Provenance: each value below was estimated by a machine-learned model emulating the named method, and none was calculated or measured. Some random noise has been added.

For the ruthenium–molybdenum complex (Ru<sub>i</sub>–Mo<sub>i</sub>) in zircon-type HfSiO<sub>4</sub>, we find the estimated HSE06 pair binding energy (positive = bound) for neutral pair from neutral constituents to be 1.4 eV.
[estimated HSE06] The complex binding energy for neutral pair from neutral constituents (positive = bound) for a complex of interstitial niobium and interstitial sulfur in indium phosphide is 1.4 eV.
When the Li-on-Mo substitution adjacent to a vacancy left by a missing Mo atom in 1L MoSe₂ is treated with estimated HSE06, the pair binding energy (neutral charge states, negative if unbound) is about 0.81 eV.
We consider the first-neighbour pair formed by Sn occupying one Mo site and an extra Zn atom on the monolayer in 1L MoS₂, for which the estimated HSE06 pairing energy (isolated neutral defects minus neutral pair, positive if bound) is 1.7 eV.
For the pair binding energy (energy cost of separating the pair) for neutral defects for Hf at the Ga position adjacent to a Sb vacancy in gallium antimonide (GaSb), the estimated HSE06 value is 1.80 eV.
